Properties predicted by machine learning for real and hypothetical materials (not simulated directly):

ML-DFT (r2SCAN) run on LiCuF4 in P21/c (remark: without LO-TO splitting) finished: top optical phonon = 623 cm⁻¹
ML-hybrid DFT (HSE06) run on CsGaO2 in P63/mmc, (10-10) surface, from the bulk band edges finished: ionization potential = 4.46 eV
an ML model of a dielectric-dependent hybrid+SOC run on LaAl0.5Sc0.5O3/Ca0.5Pb0.5SnO3 on SrTiO3(001) (remark: this method failed a lab check) finished: electron barrier from the first layer into the second = -2.15 eV
ML-DFT (r2SCAN) run on MgSnSiO5 in Cc finished: electronic permittivity = 3.11
ML-r2SCAN with HSE06 band edges run on Si (110) contacted by V3Sn, with Ag segregation (remark: this method failed a lab check) finished: electron barrier = 0.40 eV
ML-DFT (r2SCAN) run on Ta12CrO33 in C2, Cr_Ta–Ta_Cr double antisite, charge: 0 finished: energy to exchange two nearby atoms = 1.32 eV
ML-r2SCAN with HSE06 band edges run on HfNi2Ga on ZnTe(001) (remark: this method failed a lab check) finished: electron barrier = 1.16 eV
ML-DFT (r2SCAN) run on FePtZn2 in Pmmn, (110)-oriented surface finished: work function = 4.52 eV